Estimates for ideal, clean interfaces

compound  theory  remark  work of separation W_sep [J/m^2]
Immm CsO(010) on P-3m1 HfSe2(0001)  estimated r²SCAN+rVV10  -  0.45
Bi(0001)/TiO2(001) (anatase structure) interface  estimated r²SCAN+rVV10  this method failed a lab check: a work of adhesion's change between two substrates  0.34
Cmcm YSi(001) on Pm-3m ZrRh3(110)  estimated r²SCAN+rVV10  -  4.21
tetragonal ScPO4(110)/cubic BaSnO3(100) interface  estimated r²SCAN+rVV10  -  0.99
I4/mcm CoSn2(100) on Pm-3m SrMnO3(111)  estimated r²SCAN+rVV10  this method failed a lab check: work of separation  1.48
cubic Ta3Al2C(110)/L12 Ni3Si(100) interface  estimated r²SCAN+rVV10  -  4.98
orthorhombic Ru5Si3(010)/inverse perovskite Ti3InN(100) interface  estimated r²SCAN+rVV10  -  4.09
cubic TiIr3(111)/cubic LaMg2(111) interface  estimated r²SCAN+rVV10  -  3.4
tetragonal Hf2Si(001)/cubic PbS(100) interface  estimated r²SCAN+rVV10  this method failed a lab check: work of separation  2.93
Fm-3m MgS(100) on F-43m InP(100)  estimated r²SCAN+rVV10  -  0.45
tetragonal NbRu(101)/cubic LiBr(110) interface  estimated r²SCAN+rVV10  this method failed a lab check: work of separation  0.78
L21 Co2FeSi(100)/tetragonal Zr3Te(110) interface  estimated r²SCAN+rVV10  -  4.85
P63/mmc AgAlO2(10-10) on I-42d CdSiAs2(101)  estimated r²SCAN+rVV10  -  0.58
P-3m1 Ta2C(0001) on P63/mmc Tb(0001)  estimated r²SCAN+rVV10  -  3.37
trigonal Er2O2Se(0001)/orthorhombic Rb2S3(110) interface  estimated r²SCAN+rVV10  -  0.34
NaCl-type NdSb(100)/cubic SrTe(100) interface  estimated r²SCAN+rVV10  this method failed a lab check: work of separation  0.89